{"compound": "BaMg4Au7Se8", "space_group": "P3m1", "system": "at 300 K", "method": "ML-r²SCAN+rVV10", "volumetric specific heat at constant volume [MJ/(m³ K)]": 1.72}
{"compound": "K2Al2Si3O10", "space_group": "Fdd2", "system": "at 300 K", "method": "ML-r²SCAN", "volumetric specific heat at constant volume [MJ/(m³ K)]": 1.86}
{"compound": "SWN2", "space_group": "P63/mmc", "system": "at 300 K", "method": "ML-r²SCAN", "volumetric specific heat at constant volume [MJ/(m³ K)]": 2.39}
{"compound": "Nd3ZnAlSe7", "space_group": "P63", "system": "at 300 K", "method": "ML-r²SCAN", "volumetric specific heat at constant volume [MJ/(m³ K)]": 1.54}
{"compound": "Mg3ZnTe4", "space_group": "P-43m", "system": "at 300 K", "method": "ML-r²SCAN+rVV10", "volumetric specific heat at constant volume [MJ/(m³ K)]": 1.22}
{"compound": "NiMn2F6", "space_group": "R-3", "system": "at 300 K", "method": "ML-r²SCAN+U", "volumetric specific heat at constant volume [MJ/(m³ K)]": 2.68}
{"compound": "Ba2FeV2O8", "space_group": "Cmce", "system": "at 300 K", "method": "ML-r²SCAN+U", "volumetric specific heat at constant volume [MJ/(m³ K)]": 2.16}
{"compound": "Sr6SeS5", "space_group": "C2/m", "system": "at 300 K", "method": "ML-r²SCAN+rVV10", "volumetric specific heat at constant volume [MJ/(m³ K)]": 1.42}
{"compound": "Rb2UTe2Se", "space_group": "C2/m", "system": "at 300 K", "method": "ML-r²SCAN+rVV10", "volumetric specific heat at constant volume [MJ/(m³ K)]": 1.05}
{"compound": "NaCr2AgW2O8", "space_group": "P63", "system": "at 300 K", "method": "ML-r²SCAN", "volumetric specific heat at constant volume [MJ/(m³ K)]": 2.75}
{"compound": "Ba3Sb2O", "space_group": "Pbam", "system": "at 300 K", "method": "ML-r²SCAN+rVV10", "volumetric specific heat at constant volume [MJ/(m³ K)]": 1.20}
{"compound": "Sr4PdO6", "space_group": "R-3c", "system": "at 300 K", "method": "ML-r²SCAN", "volumetric specific heat at constant volume [MJ/(m³ K)]": 2.37}
{"compound": "Bi2B4O9", "space_group": "P-1", "system": "at 300 K", "method": "ML-r²SCAN", "volumetric specific heat at constant volume [MJ/(m³ K)]": 2.11}
{"compound": "Mg2Zn3Hg3Te8", "space_group": "P63", "system": "at 300 K", "method": "ML-r²SCAN+rVV10", "volumetric specific heat at constant volume [MJ/(m³ K)]": 1.25}
{"compound": "CaZn(SO4)2", "space_group": "C2/m", "system": "at 300 K", "method": "ML-r²SCAN", "volumetric specific heat at constant volume [MJ/(m³ K)]": 2.27}
{"compound": "Zn2CrCa3O8", "space_group": "R-3", "system": "at 300 K", "method": "ML-r²SCAN+U", "volumetric specific heat at constant volume [MJ/(m³ K)]": 2.70}
{"compound": "NbOBr3", "space_group": "C2/m", "system": "at 300 K", "method": "ML-r²SCAN+rVV10", "volumetric specific heat at constant volume [MJ/(m³ K)]": 1.43}
{"compound": "Ba3Lu3TaSi2O14", "space_group": "P321", "system": "at 300 K", "method": "ML-r²SCAN", "volumetric specific heat at constant volume [MJ/(m³ K)]": 2.17}
{"compound": "LaTlGa2S5", "space_group": "P63/mmc", "system": "at 300 K", "method": "ML-r²SCAN", "volumetric specific heat at constant volume [MJ/(m³ K)]": 1.49}
{"compound": "Ag2ZrSe3", "space_group": "P1", "system": "at 300 K", "method": "ML-r²SCAN", "volumetric specific heat at constant volume [MJ/(m³ K)]": 1.72}
{"compound": "Ba3SnBiO6", "space_group": "R-3", "system": "at 300 K", "method": "ML-r²SCAN", "volumetric specific heat at constant volume [MJ/(m³ K)]": 2.01}
{"compound": "Mg3TeSe2", "space_group": "Fdd2", "system": "at 300 K", "method": "ML-r²SCAN+rVV10", "volumetric specific heat at constant volume [MJ/(m³ K)]": 1.35}
{"compound": "CoPO4", "space_group": "Pnma", "system": "at 300 K", "method": "ML-r²SCAN+U", "volumetric specific heat at constant volume [MJ/(m³ K)]": 2.47}
{"compound": "Ba6Ca2Cr3IrO18", "space_group": "P21/c", "system": "at 300 K", "method": "ML-r²SCAN", "volumetric specific heat at constant volume [MJ/(m³ K)]": 2.31}